Machine-learning estimates, not calculations

compound & space group & case & method & remark & result \\
\hline
4H-SiC & - & Cr–vacancy pair moving on the C sublattice, neutral charge state & ML-HSE06 & - & migration barrier 4.96 eV \\
zinc-blende CdTe & F-43m & Ge on Cd's site next to N on Te's site & ML-predicted HSE06 & - & pair binding energy for E$_{F}$ at the CBM (energy cost of separating the pair) 0.4 eV \\
alpha-quartz SiO$_{2}$ & - & pair made of Na at an interstitial site and O-site F & surrogate HSE06 & - & pair binding energy for neutral defects (energy cost of separating the pair) 4.2 eV \\
GaN & - & pair made of N-site Te and Ga-site Fe & ML-HSE06 & - & pair binding energy for Fe$_{\mathrm{Ga}}$[-] + Te$_{\mathrm{N}}$[+] ⇌ (Fe$_{\mathrm{Ga}}$–Te$_{\mathrm{N}}$)[0] (energy cost of separating the pair) 1.11 eV \\
β-Si$_{3}$N$_{4}$ & - & P diffusing interstitially, 3+ charge state & ML-estimated r²SCAN & - & migration barrier 0.6 eV \\
AlN & - & pair made of Cr at an interstitial site and N-site S & ML-HSE06 & shallow levels aren't counted & (2+/3+) CTL below the CBM 4.31 eV \\
monoclinic Ga$_{2}$O$_{3}$ & - & pair made of C at an interstitial site and Ga-site Ca & ML-HSE06 & - & pair binding energy for Ca$_{\mathrm{Ga}}$[-] + C$_{\mathrm{i}}$[0] ⇌ (Ca$_{\mathrm{Ga}}$–C$_{\mathrm{i}}$)[-] (energy cost of separating the pair) 0.4 eV \\
ZnGaInO$_{4}$ & No. 10 & pair made of Ga-site W and Zn-site Sr, compositionally ordered alloy & ML-estimated HSE06 & shallow levels aren't counted & (2+/3+) CTL above the VBM 2.06 eV \\
zinc-blende BN & - & K diffusing interstitially, 1+ charge state & ML-r²SCAN & - & migration barrier 1.6 eV \\
alpha-quartz GeO$_{2}$ & No. 152 & pair made of Ge-site Ga and Ge-site Fe & ML-HSE06 & shallow levels aren't counted & (-/0) CTL above the VBM 2.05 eV \\
o-HfO$_{2}$ & No. 29 & pair made of Hf-site Re and O-site C & ML-estimated HSE06 & shallow levels aren't counted & (3-/2-) CTL above the VBM 4.98 eV \\
ZnO & - & pair made of Ni at an interstitial site and Zn-site La & estimated HSE06 & - & pair binding energy for neutral defects (energy cost of separating the pair) 0.08 eV \\